Wherever a method is named below, the value is a machine-learned estimate of what it would give, not a calculation or measurement. Some random noise has been added.

What does ML-predicted HSE06 give for the pair binding strength (energy by which the neutral pair lies below its separate neutral constituents) of In occupying one Ga site directly beside the Br_N substitutional defect in wurtzite GaN? 0.5 eV.
The relaxed work of separation (cost per unit area of detaching the film, with the impurity on the more favourable face) for the Bi(0001)/β-gallia-type Ga2O3(100) junction incorporating 9.5 Si atoms per square nanometre (remark: this method failed a lab check: a work of adhesion's change between two substrates), according to ML-predicted r2SCAN+rVV10, is about 0.6 J/m2.
For Be on the Ti sublattice and Zr on the Ti sublattice on neighbouring sites in tetragonal SrTiO3, the ML-predicted HSE06 complex binding energy (sum of the two neutral formation energies minus that of the neutral pair) is 0.4 eV.
Evaluating the complex binding energy (sum of the two neutral formation energies minus that of the neutral pair) for a defect pair in SiGe, ordered as zinc blende (the real alloy is random) with one Au atom in an interstitial position next to Ru at a site normally held by Si with ML-predicted HSE06 gives about 2.2 eV.
